These calculated values have been blurred a little, so none is exact

Q: What does approximate HSE06 give for the nearest-neighbour configuration of substitutional S on the O site and a single As atom replacing Si in quartz (SiO2) in P3221?
A: The binding energy of the +1 complex is 0.76 eV.

Q: What does approximate HSE06 give for chlorine replacing an oxygen atom next to germanium on the aluminum site in α-Al2O3 in R-3c (remark: the host may rearrange around Cl_O(-1))?
A: The binding energy for Cl_O(-1) + Ge_Al(-1) → Cl_O–Ge_Al(-2) is 2.32 eV.

Task: estimate the approximate HSE06 result for substitutional Mg on the Si site adjacent to one Sc atom in place of a host Si atom in 4H-SiC.
Answer: fixed-charge binding energy (q = 0) 0.32 eV

Q: What does approximate HSE06 give for a single F interstitial adjacent to Li occupying one Ga site in wurtzite GaN (remark: Li_Ga–F_i can rearrange into a lower defect; F_i can rearrange into a lower defect)?
A: The association energy for Li_Ga(-1) + F_i(0) → Li_Ga–F_i(-1) is 1.92 eV.

Task: estimate the approximate HSE06 result for the C_O-Mg_Hf complex in HfO2 in Pca21 (remark: C_O–Mg_Hf(-2) has rearranged away from the named sites; the host may rearrange around C_O–Mg_Hf(-2)).
Answer: transition level above valence band (-2/-4) 3.83 eV

Q: What does approximate HSE06 give for Bi in place of one Si atom paired with P at a Si site in diamond cubic Si in Fd-3m?
A: The complex binding energy, Bi_Si(0) + P_Si(+1) + e⁻ → Bi_Si–P_Si(0) is 0.4 eV.